Machine-learning estimates, not calculations

* HoHg(110) covered by Mo3Ge(110): ML-r2SCAN+rVV10 work of separation 3.32 J/m²
* NaRhO2(10-14) covered by ScVO4(110): ML-r2SCAN+rVV10 work of separation 1.06 J/m²
* ZnSb2O6(100) covered by AcOBr(001): ML-r2SCAN+rVV10 work of separation 0.42 J/m²
* Fm-3m Cu(111) on I41/amd WB(112): ML-r2SCAN+rVV10 work of separation 3.44 J/m²